Estimates, from a fitted model

Quick answer: Fe0.3Ru1.7 has a room-temperature ML-estimated Young modulus of 433 GPa.